Rough figures, taken from calculations and perturbed at random

formula & case & theory & binding energy of the complex for O$_{N}^{1-}$ + Zr$_{Al}^{1-}$ ⇌ (O$_{N}$-Zr$_{Al}$)$^{2-}$ (positive means attraction) [eV] \\
\hline
2H-aluminum nitride & O$_{N}$-Zr$_{Al}$ associate & approximate DFT-HSE06 & 1.47 \\